Predictions of a model fitted to DFT for possibly hypothetical materials (not simulated directly)

## monoclinic In2Co2La2C (space group #12), (101)-oriented surface
ML-DFT-PBEsol results
work function: 3.52 eV